Estimates, from a fitted model

# ML-estimated C11 [GPa]; ML-estimated melting point [kelvins]
RbCsCl2 (Fm-3m) = 35.6, 917
Fe0.98Mg0.02CO3 (R-3c) = 227, 1209
LaCu = 65, 972
BaBrCl = 55, 1115
Ca3Mn2Ga4Te3S8 = 78, 1228
In2GaSb3 = 76, 822
OSi2Co (I4mm) = 286, 1439
Hf2Ga3F17 = 130, 1113
Nd2InP3 = 132, 1758
SSb = 47.8, 866
CoTe = 144, 1293
LiMnI3 = 31.4, 755
GaNi2B2C = 304, 1414
Cs2CuCl2.41Br1.59 = 26.4, 683
Rh5Si = 363, 1823
Ge9Pt25 = 280, 1403
Cu2SbAs = 121, 814
Ce0.81Eu0.19O1.925 = 342, 2635
AgCdGd = 91, 1167
KRbI2 = 25.5, 861
Cr0.99Hf0.01N0.98 = 473, 2303
K6Se3I2Cl24 = 18.8, 532
RuCO3 = 278, 1202
Mo5SbB2 = 396, 2169